{"compound": "glassy Co38Cr16Ta13P33", "method": "ML-r2SCAN", "remark": "a learned potential made the glass; the modulus is about 15% above a fully relaxed glass's", "Young's modulus E [GPa]": 172}
{"compound": "amorphous Sc80Mg20 oxynitride with 15% N", "method": "ML-r2SCAN+rVV10", "remark": "a learned potential made the glass", "Young's modulus E [GPa]": 139}
{"compound": "(SiO2)0.71(P2O5)0.187(Al2O3)0.103 glass", "method": "ML-r2SCAN+rVV10", "remark": "a learned potential made the glass", "Young's modulus E [GPa]": 63}
{"compound": "ZrO1.106N0.596 glass", "method": "ML-r2SCAN+rVV10", "remark": "a learned potential made the glass", "Young's modulus E [GPa]": 150}